# A fitted model's guesses for possibly hypothetical materials (not simulated directly)

Cu2Zn3S4 in #35, missing sulfur atom (v_S) / ML-r2SCAN with HSE06 band edges (remark: further charges may be stable) / (0/+) level relative to the valence band maximum 0.70 eV
FrSrAs(111) surface in #129, from the bulk band edges / ML-r2SCAN+rVV10 / ionization potential (IP) 2.40 eV